Q: What does ML-r2SCAN give for the (103) surface of YSn2TaN4 in I-42m?
A: The E_vac − EF is 3.90 eV.

Task: estimate the ML-LDA result for the (111) surface of YSc2AuN in P4/mmm.
Answer: E_vac − EF 3.69 eV

Task: estimate the ML-r2SCAN result for a (0001) slab of hexagonal CrCu₃ in P6₃/mmc.
Answer: E_vac − EF 4.62 eV

Q: What does ML-r2SCAN give for the (211) surface of Zr2Sn in I4/mcm?
A: The E_vac − EF is 4.03 eV.

Q: What does ML-r2SCAN+rVV10 give for a (110) slab of monoclinic In₄Sn₃Bi₂ in C2/m?
A: The E_vac − EF is 4.12 eV.

Q: What does ML-r2SCAN give for the (021) surface of Ba2AlSn2 in Ibam?
A: The E_vac − EF is 2.74 eV.

Task: estimate the ML-r2SCAN result for a (11-20) slab of hexagonal MgNbP₇ in P6₃mc.
Answer: E_vac − EF 4.84 eV

Task: estimate the ML-r2SCAN result for a (100) slab of orthorhombic Ba₆Sr₅Ca in Immm.
Answer: E_vac − EF 2.43 eV

Q: What does ML-r2SCAN give for a (001) slab of tetragonal CeGa₂Si₂ in I4/mmm?
A: The E_vac − EF is 4.12 eV.

Task: estimate the ML-r2SCAN result for the (111) surface of V7Sn3BPb4 in Ccce.
Answer: E_vac − EF 4.13 eV

Q: What does ML-r2SCAN+rVV10 give for a (0001) slab of rhombohedral Ba₂LaCu₄ in R-3m?
A: The E_vac − EF is 2.75 eV.

Task: estimate the ML-r2SCAN result for a (021) slab of orthorhombic AcMgPd in Cmcm.
Answer: E_vac − EF 2.68 eV